Surrogate-model predictions

With surrogate r2SCAN+rVV10, we obtain for CsCl-type NdZn(110)/fcc Au(110) an interface separation energy of 3 J/m^2. With surrogate r2SCAN+rVV10, we obtain for trigonal BaZnO2(10-10)/orthorhombic BaSiO3(001) an interface separation energy of 1.1 J/m^2. Calculations on tetragonal FePt(001)/trigonal CaZn2As2(0001) with surrogate r2SCAN+rVV10 (remark: this method failed a lab check: work of separation) yield an interface separation energy of 2.5 J/m^2. Calculations on orthorhombic SrNbO3(010)/TiSi2(001) (Fddd) with surrogate r2SCAN+rVV10 yield an interface separation energy of 2.5 J/m^2. Calculations on cubic ScAl3(110)/C40 NbGe2(10-10) with surrogate r2SCAN+rVV10 yield an interface separation energy of 3 J/m^2. Calculations on monazite NdPO4(001)/orthorhombic Ag2GeS3(100) with surrogate r2SCAN+rVV10 yield an interface separation energy of 0.4 J/m^2. Calculations on Pm-3m NbO(100) on Pm-3m RuAl(110) with surrogate r2SCAN+rVV10 yield an interface separation energy of 4.5 J/m^2. Calculations on C15 ScNi2(100)/hexagonal Nb3S4(11-20) with surrogate r2SCAN+rVV10 yield an interface separation energy of 1.9 J/m^2. With surrogate r2SCAN+rVV10, we obtain for orthorhombic CoGe2(111)/cubic ScF3(110) (remark: this method failed a lab check: work of separation) an interface separation energy of 0.3 J/m^2. Calculations on Pa-3 PdSb2(100) on Cmcm TaB(010) with surrogate r2SCAN+rVV10 yield an interface separation energy of 3.1 J/m^2. Calculations on bcc Cs(100)/tetragonal MgSiAs2(101) with surrogate r2SCAN+rVV10 (remark: this method failed a lab check: work of separation) yield an interface separation energy of 1.1 J/m^2. With surrogate r2SCAN+rVV10, we obtain for cubic NiAl(111)/tetragonal Sr2Nb5O9(001) an interface separation energy of 1.6 J/m^2. With surrogate r2SCAN+rVV10, we obtain for body-centered tetragonal In(001)/rhombohedral Ba2PCl(0001) (remark: this method failed a lab check: work of separation) an interface separation energy of 0.4 J/m^2. With surrogate r2SCAN+rVV10, we obtain for tetragonal Ta2Ni(110)/delafossite CuCrO2(1-102) (remark: this method failed a lab check: work of separation) an interface separation energy of 3 J/m^2. Calculations on cubic Si(111)/orthorhombic CsS(010) with surrogate r2SCAN+rVV10 yield an interface separation energy of 0.8 J/m^2. With surrogate r2SCAN+rVV10, we obtain for cubic PdCu3(100)/hexagonal NdGa2(10-12) an interface separation energy of 2.9 J/m^2. With surrogate r2SCAN+rVV10, we obtain for antifluorite Rh2P(110)/orthorhombic La3TaO7(001) (remark: this method failed a lab check: work of separation) an interface separation energy of 1.5 J/m^2. With surrogate r2SCAN+rVV10, we obtain for cubic BAs(111)B/rhombohedral CrGeTe3(0001) an interface separation energy of 0.4 J/m^2. Calculations on monoclinic Pt3Si(110)/trigonal Ag2F(10-10) with surrogate r2SCAN+rVV10 yield an interface separation energy of 2 J/m^2. Calculations on monoclinic TaSb2(20-1)/orthorhombic NbB(111) with surrogate r2SCAN+rVV10 yield an interface separation energy of 2.3 J/m^2. Calculations on β′-TaRu(110)/monoclinic Pd7Se2(001) with surrogate r2SCAN+rVV10 yield an interface separation energy of 4 J/m^2. With surrogate r2SCAN+rVV10, we obtain for body-centered tetragonal In(110)/tetragonal Rb2CaH4(001) (remark: this method failed a lab check: work of separation) an interface separation energy of 0.4 J/m^2. With surrogate r2SCAN+rVV10, we obtain for MAX-phase Ti2AlN(0001)/hexagonal Ti5Si3(10-10) an interface separation energy of 4.7 J/m^2. Calculations on cubic ScAl3(110)/cubic CdTe(110) with surrogate r2SCAN+rVV10 (remark: this method failed a lab check: work of separation) yield an interface separation energy of 1.1 J/m^2. Calculations on hexagonal Mo2GaC(0001)/tetragonal TiAl3(001) with surrogate r2SCAN+rVV10 yield an interface separation energy of 5 J/m^2. Calculations on hexagonal Zr(0001)/bcc K(111) with surrogate r2SCAN+rVV10 yield an interface separation energy of 1 J/m^2. Calculations on cubic YPd3(110)/cubic LaS(100) with surrogate r2SCAN+rVV10 yield an interface separation energy of 2.3 J/m^2. With surrogate r2SCAN+rVV10, we obtain for orthorhombic SrRuO3(010)/CsCl-type TlCl(110) (remark: this method failed a lab check: work of separation) an interface separation energy of 0.7 J/m^2. Calculations on Ru(0001) on LaGaO3(100) (orthorhombic perovskite structure) with surrogate r2SCAN+rVV10 (remark: this method failed a lab check: a work of adhesion's change between two substrates) yield a work of interfacial separation per unit area of 1.7 J/m^2. With surrogate r2SCAN+rVV10, we obtain for tetragonal CrO2(100)/PuBr3-type DyCl3(010) (remark: this method failed a lab check: work of separation) an interface separation energy of 0.5 J/m^2. Calculations on hexagonal perovskite Ba5Ta4O15(0001)/tetragonal Ba2SnO4(001) with surrogate r2SCAN+rVV10 yield an interface separation energy of 0.7 J/m^2. Calculations on tetragonal Mn2Au(001)/tetragonal Ti4O5(001) with surrogate r2SCAN+rVV10 yield an interface separation energy of 2.4 J/m^2.